* Sr5Mg3InRh in R-3m: ML-DFT (r2SCAN) B0 24.5 GPa
* Zr5N6 in No. 44: ML-DFT (r2SCAN) B0 217 GPa
* Sr2ZnSb2 in No. 36: ML-r²SCAN+rVV10 B0 37.2 GPa
* Fe4Ag in I4/m: ML-DFT (r2SCAN) B0 151 GPa